Q: What does ML-r2SCAN+rVV10 give for Sr2EuTe3 (space group P-3m1) (remark: without LO-TO splitting)?
A: The top zone-centre optical mode is 150 cm-1.

Task: estimate the ML-hybrid DFT (HSE06) result for Ba2SbO2SI (space group P21/m).
Answer: high-frequency relative permittivity 4.15